| Formula | Symmetry | System | Functional | Remark | Result |
|---|---|---|---|---|---|
| Cd2ZnSe3 | Imm2 | (100) surface, from the bulk band edges | ML-HSE | - | VBM depth below vacuum 6.21 eV |
| As1 La12 O3 P6 Si2 | P4/n, no. 85 | - | ML-r²SCAN+rVV10 | - | Drude plasma frequency 2.31 eV |
| NbO(AsO4) | Pna21 | - | ML-r²SCAN | - | clamped-ion permittivity ε∞ computed with the r2SCAN functional 3.79 |
| VSn2 on AlGaN2(0001) | - | - | ML-r²SCAN with HSE06 band edges | this method failed a lab check | n-type SBH 1.14 eV |
| Er2 Hf1 S4 Se1 | Pnma, no. 62 | - | ML-r²SCAN | - | clamped-ion permittivity ε∞ computed with the r2SCAN functional 8.1 |
| Ag4 N1 Zn8 | Pmm2, no. 25 | - | ML-r²SCAN | - | formation energy per atom -0.01 eV atom⁻¹ |
| Bi1 Cs1 O3 | R-3, no. 148 | - | ML-r²SCAN | - | electronic dielectric constant 3.79 |
| H17C15O7 | C2/c, no. 15 | - | ML-r²SCAN+rVV10 | - | average electron effective mass 7.4 mₑ |
| Ca2CdSe3 | P3m1 | - | ML-r²SCAN | - | electronic dielectric constant 4.58 |
| amorphous Si54B30Ge16 oxynitride with 16% N | - | - | ML-r²SCAN+rVV10 | a learned potential made the glass | energy of formation ΔEf -2.31 eV atom⁻¹ |
| K3 Mn1 O3 | P21/c, no. 14 | - | ML-r²SCAN | - | G 20.7 GPa |
| Na2 O7 Si2 Zr1 | P-1, no. 2 | niobium replacing zirconium | ML-HSE | further charges may be stable | (+/0) defect level above the top of the valence band 3.93 eV |
| amorphous HfGeAlON (19.3 at.% Hf, 9.3 at.% Ge, 7.1 at.% Al, 57.2 at.% O and 7.1 at.% N) | - | - | ML-r²SCAN+rVV10 | a learned potential made the glass | energy of formation ΔEf -2.89 eV atom⁻¹ |
| Al1 P1 S1 Zn1 | P3m1, no. 156 | (0001) surface plane | ML-r²SCAN+rVV10 | - | VBM depth below vacuum 5.73 eV |
| interface between Co (0001) and scheelite-type SrMoO4 (112) | - | - | ML-r²SCAN+rVV10 | this method failed a lab check | interfacial work of separation 0.88 J/m² |
| Ag3 F18 Ir1 Pd3 Sc2 | P-31c, no. 163 | - | ML-r²SCAN+U | - | hole effective mass 11.1 mₑ |
| Cs1 Ni1 O4 | P-1, no. 2 | - | ML-r²SCAN+U+rVV10 | - | G 10.5 GPa |
| hexagonal GaS (0001) contacted by rhombohedral Bi4Se3 (0001) | - | - | ML-r²SCAN+rVV10 with HSE06 band edges | this method failed a lab check | n-type SBH 0.64 eV |
| AlGaN (43.75% Al)/CdZnO (18.75% Cd) heterojunction on a (0001) GaN substrate | - | - | ML-HSE06 + SOC | this method failed a lab check | ΔEv (Al0.4375Ga0.5625N relative to Cd0.1875Zn0.8125O) -0.47 eV |
| Pd6 Pt1 W1 | P4/mmm, no. 123 | - | ML-r²SCAN | - | Drude plasma frequency 3.58 eV |
| amorphous Zn–H (56 at.% Zn and 44 at.% H, density 1.691 g/cm³) | - | - | ML-r²SCAN+rVV10 | a learned potential made the glass | energy of formation ΔEf 0.07 eV atom⁻¹ |
| Al5 Ga10 Ir3 Mo12 | P4/mmm, no. 123 | - | ML-r²SCAN | - | Drude plasma frequency 2.87 eV |
| amorphous Ga–In–Sb (49 at.% Ga, 16 at.% In and 35 at.% Sb) | - | - | ML-r²SCAN+rVV10 | a learned potential made the glass | energy of formation ΔEf 0.05 eV atom⁻¹ |
| Mn2MgSnS4 | P-42m | neutral S vacancy, S-rich | ML-r²SCAN | - | E_f 3.07 eV |
| interface between Re (0001) and baryte-type BaSO4 (001) | - | - | ML-r²SCAN+rVV10 | this method failed a lab check | interfacial work of separation 0.59 J/m² |
| BaAg2Ge2 | I4/mmm | Ge and Ag on each other's sites, charge: 0 | ML-r²SCAN | - | total energy change on exchanging the positions of two nearby atoms 0.54 eV |
| amorphous tantalum niobium hafnium oxide (Nb/(Ta+Nb+Hf) = 0.31, Hf/(Ta+Nb+Hf) = 0.3) | - | - | ML-r²SCAN+rVV10 | a learned potential made the glass | energy of formation ΔEf -3.15 eV atom⁻¹ |
| Fr2NaYF6 | Fm-3m | - | ML-r²SCAN | - | average linear thermal expansivity at T = 300 K 27.6 ×10⁻⁶ K⁻¹ |
| Eu1 La1 O6 Tl2 | P21/c, no. 14 | - | ML-r²SCAN | - | low-frequency dielectric constant 26.6 |
| As4 Hg1 In4 Se1 | R3m, no. 160 | lithium replacing mercury, in the growth that favours it most | ML-r²SCAN+rVV10 with HSE06 band edges | further charges may be stable | defect formation enthalpy with the Fermi energy at midgap 0.87 eV |
| Cd3 Li2 S6 Sn1 | C2/m, no. 12 | - | ML-HSE | - | predicted electronic band gap 1.71 eV |
| P-3m1 SnSe2(0001) on Fm-3m SnTe(100) | - | - | ML-r²SCAN+rVV10 | this method failed a lab check | interfacial work of separation 0.37 J/m² |